Machine-learning estimates for real and hypothetical materials (not simulated directly):

Calculations on YAs in contact with 6H-SiC(000-1) with ML-DFT-r2SCAN yield an interfacial energy of 2.32 J/m2.
With ML-DFT-r2SCAN, we obtain for Pb in contact with ZnO(000-1) an interfacial energy of 0.80 J/m2.
With ML-DFT-r2SCAN, we obtain for ScIr2 in contact with SiGe(110) an interfacial energy of -0.16 J/m2.
With ML-DFT-r2SCAN, we obtain for ScCo in contact with Si(110) an interfacial energy of -0.17 J/m2.
Calculations on LuSi in contact with BAs(110) with ML-DFT-r2SCAN yield an interfacial energy of 0.12 J/m2.
With ML-DFT-r2SCAN, we obtain for TaS2 on O-terminated diamond(111) an interfacial energy of -3.19 J/m2.
With ML-DFT-r2SCAN, we obtain for Ti2Ga3 in contact with InP(110) an interfacial energy of 0.64 J/m2.
With ML-DFT-r2SCAN, we obtain for Sr5Ge3 on CdS(10-10) an interfacial energy of -1.75 J/m2.